Learned estimates of DFT results for materials that may not exist

At the ML-r2SCAN level, ScRhCu2 (space group I4/mmm) shows a bulk modulus K of 150 GPa.
According to an ML model of a dielectric-dependent hybrid with spin–orbit coupling, LaYO3/BiLuO3 on Sr0.5Pb0.5SnO3(001) (remark: this method failed a lab check) has a valence band offset Ev(LaYO3) − Ev(BiLuO3) of -0.97 eV.
At the ML-r2SCAN level, Tb2TaN3 (space group Immm) shows a Drude plasma energy ħΩ_p of 5.21 eV.
According to ML-r2SCAN, the (10-11) surface of rhombohedral Ca3Ga3N5 (calcium gallium nitride) (space group R3m) has a surface energy γ of 1.23 J/m².
According to ML-HSE06, orthorhombic Ca2BrCl3 (space group Amm2) has an estimated VBM–CBM gap of 6.19 eV.
According to ML-r2SCAN, Ca18Np3B4N20 (space group C2/m) has a hole effective mass mp* of 14.8 m₀.
According to ML-r²SCAN+rVV10, the ZnWO4(010) (wolframite structure)–K(110) interface (remark: this method failed a lab check) has a work of separation of 0.76 J/m².
At the ML-r2SCAN level, a neutral S vacancy in Li3Zn2Be2Al3S10 (space group I-42d) (S-rich) shows an E_form of 3.99 eV.
At the ML-r²SCAN+U level, Mo and Cr on each other's sites in ScCr2Mo3O9 (space group C2/m) (charge: 0) shows a formation energy of a close antisite pair of 0.43 eV.
According to ML-r²SCAN+rVV10 with HSE06 band edges, cubic TiN(100) on an orthorhombic NaAlF4(010) substrate (remark: this method failed a lab check) has a barrier height ΦBn of 1.59 eV.
According to ML-r2SCAN, SrVO3 on AlGaN2(0001) has an energy per unit interface area of -0.70 J/m².
According to ML-r2SCAN, rhombohedral La2Co3Ru intermetallic (space group R-3m) has a resistivity ρ at 300 K of 53 μΩ cm.
At the ML-r²SCAN+rVV10 level, amorphous Hf46La23Zr16Al15 oxide (remark: a learned potential made the glass) shows a modulus of elasticity of 124 GPa.
At the ML-r²SCAN on a learned potential's paths level, N migration by the vacancy mechanism in Ba3InN (space group P4/mbm) (path: the easiest) shows a barrier height for migration of 1.33 eV.
At the ML-r2SCAN level, the (112) surface of monoclinic Sr4PdAu2 intermetallic (space group Cm) shows a workfunction of 2.63 eV.
According to ML-r2SCAN, a single Ga ↔ Au site swap in cubic Ga3Si3Au10 (space group Pm-3n) (charge: 0) has a formation energy of a close antisite pair of 0.43 eV.
According to ML-r²SCAN+rVV10, the ML WS2/Ag(111) interface has an unrelaxed work of adhesion of 0.63 J/m².
At the ML-GW (G0W0@r²SCAN) level, Ba2YSbO6 (space group P1) shows an estimated VBM–CBM gap of 6.26 eV.
At the ML-r²SCAN+rVV10 level, melt-quenched amorphous Hf0.5Y0.39Sr0.11O1.7 (remark: a learned potential made the glass) shows a density of 7.23 g/cm^3.
At the ML-r2SCAN level, the (11-2) surface of monoclinic LaAcO2(O2) (space group Cm) shows an ionisation energy of 4.78 eV.
At the ML-r2SCAN level, tetragonal Sc15S6O4 (space group P4/mmm) shows a Drude plasma energy ħΩ_p of 2.42 eV.
At the ML-r2SCAN level, amorphous Cu63Co26P11 (remark: a learned potential made the glass; the modulus is about 15% above a fully relaxed glass's) shows a modulus of elasticity of 103 GPa.
According to ML-r2SCAN, AuSCl (space group P-1) has a modulus of rigidity (G) of 8.1 GPa.
According to ML-r²SCAN+D3, melt-quenched amorphous Te0.78Sb0.17As0.05 (remark: a learned potential made the glass) has a formation energy of 0.06 eV per atom.